Machine-learning estimates for materials that may not exist

amorphous Al56Mg35B9 oxynitride with 50% N | ML-r²SCAN with HSE06's shift (remark: a learned potential made the glass; this method failed a lab check) | estimated Tauc gap 3.9 eV
melt-quenched amorphous Sn-P-Zn-O (cation ratio Sn:P:Zn = 42:32:26) | ML-r²SCAN with HSE06's shift (remark: a learned potential made the glass; this method failed a lab check) | estimated Tauc gap 3.4 eV
amorphous Ta70Nb19Bi11 oxide | ML-r²SCAN with HSE06's shift (remark: a learned potential made the glass; this method failed a lab check) | estimated Tauc gap 4.3 eV
amorphous As26Ga9Sb14Ge51 | ML-r²SCAN with HSE06's shift (remark: a learned potential made the glass; this method failed a lab check) | estimated Tauc gap 0.4 eV
melt-quenched amorphous Te-S-Sb (27 at.% S and 20 at.% Sb, balance Te) | ML-r²SCAN with HSE06's shift (remark: a learned potential made the glass; this method failed a lab check) | estimated Tauc gap 0.7 eV
amorphous As14Bi54Se32 | ML-r²SCAN with HSE06's shift (remark: a learned potential made the glass; this method failed a lab check) | estimated Tauc gap 0.8 eV
melt-quenched amorphous Sb-Se-Te-Ge (40 at.% Se, 10 at.% Te and 8 at.% Ge, balance Sb) | ML-r²SCAN with HSE06's shift (remark: a learned potential made the glass; this method failed a lab check) | estimated Tauc gap 0.8 eV
melt-quenched amorphous Si-B-Ba-O (cation ratio Si:B:Ba = 71:20:9) | ML-r²SCAN with HSE06's shift (remark: a learned potential made the glass; this method failed a lab check) | estimated Tauc gap 7.0 eV
melt-quenched amorphous Hf30La6.3Si3.2O29.6N30.8 | ML-r²SCAN with HSE06's shift (remark: a learned potential made the glass; this method failed a lab check) | estimated Tauc gap 3.3 eV
amorphous Ta75Ge15Ti10 oxide | ML-r²SCAN with HSE06's shift (remark: a learned potential made the glass; this method failed a lab check) | estimated Tauc gap 4.6 eV
melt-quenched amorphous Si-Ti-B-O (cation ratio Si:Ti:B = 49:31:20) | ML-r²SCAN with HSE06's shift (remark: a learned potential made the glass; this method failed a lab check) | estimated Tauc gap 4.7 eV
melt-quenched amorphous Al-Ti-Ta-O (cation ratio Al:Ti:Ta = 62:33:5) | ML-r²SCAN with HSE06's shift (remark: a learned potential made the glass; this method failed a lab check) | estimated Tauc gap 4.3 eV
melt-quenched amorphous B19.8Si19O48.4N12.9 | ML-r²SCAN with HSE06's shift (remark: a learned potential made the glass; this method failed a lab check) | estimated Tauc gap 5.6 eV
amorphous Ir53Si47 oxide | ML-r²SCAN with HSE06's shift (remark: a learned potential made the glass; this method failed a lab check) | estimated Tauc gap 4.1 eV
amorphous La37Hf37Sr13Ta13 oxide | ML-r²SCAN with HSE06's shift (remark: a learned potential made the glass; this method failed a lab check) | estimated Tauc gap 5.2 eV
melt-quenched amorphous Ba-Hf-Zr-O (cation ratio Ba:Hf:Zr = 47:27:26) | ML-r²SCAN with HSE06's shift (remark: a learned potential made the glass; this method failed a lab check) | estimated Tauc gap 5.2 eV